Learned estimates of DFT results for real and hypothetical materials (not calculations).

FeGeRb2S4 (#121) was studied in ML-r²SCAN and PBEsol+U, where its max. piezo charge constant d (shear mode) equals 7.0 pC/N. O6SiSrTe (#188) was studied in ML-r2SCAN, where its max. piezo charge constant d (shear mode) equals 2.44 pC/N. MgIn2S2Se2 (C2) was studied in ML-r²SCAN+rVV10 and r²SCAN, where its max. piezo charge constant d (shear mode) equals 13.3 pC/N. Within ML-r²SCAN+rVV10 and r²SCAN, Be2CaCd2S5 (#119) is found to have a max. piezo charge constant d (shear mode) of 13.8 pC/N. BiClTe (#186) was studied in ML-r²SCAN+rVV10 and r²SCAN, where its max. piezo charge constant d (shear mode) equals 16.3 pC/N. AsBGe (#4) was studied in ML-r²SCAN+rVV10 and r²SCAN, where its max. piezo charge constant d (shear mode) equals 2.33 pC/N. Within ML-r²SCAN+rVV10 and r²SCAN, Zn3HgSe4 (P-43m) is found to have a max. piezo charge constant d (shear mode) of 4.3 pC/N. Within ML-r2SCAN, IrWO4 (I41md) is found to have a max. piezo charge constant d (shear mode) of 4.5 pC/N. BrHg3S4Sb (#186) was studied in ML-r²SCAN+rVV10 and r²SCAN, where its max. piezo charge constant d (shear mode) equals 14.2 pC/N. Be3LaMgTe7Y (#21) was studied in ML-r²SCAN+rVV10 and r²SCAN, where its max. piezo charge constant d (shear mode) equals 7.4 pC/N. Cr2NiO6Pd (#146) was studied in ML-r²SCAN+U and HSE06, where its max. piezo charge constant d (shear mode) equals 3.07 pC/N. AlBCaO4 (#37) was studied in ML-r2SCAN, where its max. piezo charge constant d (shear mode) equals 8.9 pC/N. Within ML-r2SCAN, LaN2Sc (#23) is found to have a max. piezo charge constant d (shear mode) of 36 pC/N. Within ML-r²SCAN+rVV10 and r²SCAN, AsBa2PoSbSr2 (#6) is found to have a max. piezo charge constant d (shear mode) of 3.17 pC/N. ordered Cd0.75Mg0.25Se (#121) was studied in ML-r²SCAN+rVV10 and r²SCAN, where its max. piezo charge constant d (shear mode) equals 10.6 pC/N. Mg2MnNiO6 (#149) was studied in ML-r²SCAN+U and HSE06, where its max. piezo charge constant d (shear mode) equals 1.82 pC/N. AsPdY (#216) was studied in ML-r2SCAN, where its max. piezo charge constant d (shear mode) equals 10.5 pC/N. Within ML-r2SCAN, BCu2GaS4 (#82) is found to have a max. piezo charge constant d (shear mode) of 2.29 pC/N. Within ML-r2SCAN, RhPSe (P213) is found to have a max. piezo charge constant d (shear mode) of 1.74 pC/N. AsLiN2 (#122) was studied in ML-r2SCAN, where its max. piezo charge constant d (shear mode) equals 7.3 pC/N. Within ML-r2SCAN, Zn3BeS4 (P-43m) is found to have a max. piezo charge constant d (shear mode) of 1.07 pC/N. MgCa4O5 (I-4) was studied in ML-r2SCAN, where its max. piezo charge constant d (shear mode) equals 17.2 pC/N. Gd2Ge2Se7 (P41212) was studied in ML-r²SCAN and HSE06, where its max. piezo charge constant d (shear mode) equals 4.1 pC/N. Bi4La3O12Y (#6) was studied in ML-r2SCAN, where its max. piezo charge constant d (shear mode) equals 67 pC/N.